{"compound": "Td-WTe2–1L h-BN interface", "method": "ML-r2SCAN+rVV10", "ideal work of separation (unrelaxed) [J/m²]": 0.2}
{"compound": "Fe(110)–1L GaS interface", "method": "ML-r2SCAN+rVV10", "ideal work of separation (unrelaxed) [J/m²]": 1.1}
{"compound": "monolayer PtSe2 on Os(0001)", "method": "ML-r2SCAN+rVV10", "ideal work of separation (unrelaxed) [J/m²]": 1.8}
{"compound": "monolayer WSi2N4 on CoSi2(111)", "method": "ML-r2SCAN+rVV10", "ideal work of separation (unrelaxed) [J/m²]": 0.3}